Output of a DFT surrogate for known or invented materials

Ca2Co3Si11Rh13 [P1], (010) surface; ML-RPBE; adsorption energy of CO by RPBE: -1.58 eV
monolayer α-In2Se3 (tetrahedral In down) on HfTe2; ML-r2SCAN+rVV10; unrelaxed work of separation: 0.26 J/m²